Estimates, from a fitted model

Table. ML-estimated highest phonon frequency [cm⁻¹].
HfTa₃C₄ is 648
LiCrH₄C₄O₁₀ is 2681
Na₀.₀₅Rb₀.₉₅AgF₃ is 480
V₄Sn₇O₈F₁₈ is 790
K₂PtN₂ is 1042
Ta₀.₉₃W₀.₀₇C is 635
P4/nmm LaAuB₂ is 829
Zn₂AsClO₄ is 917
K₇GaRe₃H₃₁ is 2010
KFe3Ag4F12 is 514
Na₂PtSe₂ is 223
CdSi₂N₃ is 999
Sm₂MnCuO₆ is 634
Li₂Ti₃CoO₈ is 772
Cs3SrBr5 is 134
Ca₂CoTaO₆ is 833
lithium gallium hydride is 1901
Mo₂O₂F₃ is 753
K₂Sn₂PdO₆ is 695
Mn0.97Cu0.03 is 306
LuFeTe3 is 204